Estimated by a model fitted to DFT

compound; method; remark; work of separation W_sep [J/m2]
trigonal MgI2(0001) on orthorhombic SrCaSi(001); ML-r²SCAN+rVV10; -; 0.31
I4/mmm Pt2Si(100) on Pa-3 CuS2(110); ML-r²SCAN+rVV10; -; 1.51
rhombohedral AgScO2(01-12) on monoclinic In2Ge2O7(010); ML-r²SCAN+rVV10; -; 1.35
hexagonal TaS2(0001) on cubic CaSe(100); ML-r²SCAN+rVV10; this method failed a lab check: work of separation; 0.42
rhombohedral Ni3Se2(01-12) on monoclinic As2Te3(001); ML-r²SCAN+rVV10; this method failed a lab check: work of separation; 0.29
FeB-type TiB(001) on hexagonal Mo2GaC(0001); ML-r²SCAN+rVV10; -; 5.27
V(110) on HfSi(111) (FeB structure); ML-r²SCAN+rVV10; this method has passed no lab check, and failed one on pairs that react; 4.13
cubic Ge(100) on tetragonal Sr2ZnN2(110); ML-r²SCAN+rVV10; -; 1.3
orthorhombic VB(001) on rhombohedral Bi4Se3(0001); ML-r²SCAN+rVV10; -; 1.77
Cmc21 Bi2SiO5(100) on Pnma Ba3GeO(010); ML-r²SCAN+rVV10; -; 1.3
rhombohedral Sb(01-15) on rhombohedral Cs2O(0001); ML-r²SCAN+rVV10; this method failed a lab check: work of separation; 0.39
La(001) on top of Nb2C(0001); ML-r²SCAN+rVV10; this method has passed no lab check, and failed one on pairs that react; 2.89
cubic MnSe(100) on cubic Cu3VS4(100); ML-r²SCAN+rVV10; -; 1
Al3Sc(111) on SrF2(110) (fluorite structure); ML-r²SCAN+rVV10; this method failed a lab check: a work of adhesion's change between two substrates; 0.5
Pt3Sn(111) on Ni2B(112) (CuAl2 structure); ML-r²SCAN+rVV10; this method has passed no lab check, and failed one on pairs that react; 3.46
CuAu-I-type MnPt(110) on tetragonal Ir3Si(110); ML-r²SCAN+rVV10; -; 5.12